Properties predicted by machine learning for possibly hypothetical materials (not first-principles results).

Si0.0625Ge0.9375/Si0.28125Ge0.71875 on Si(110) by ML-HSE06 + spin-orbit coupling (remark: this method failed a lab check) -> barrier height for holes going from Si$_{0.0625}$Ge$_{0.9375}$ to Si$_{0.28125}$Ge$_{0.71875}$ 0.25 eV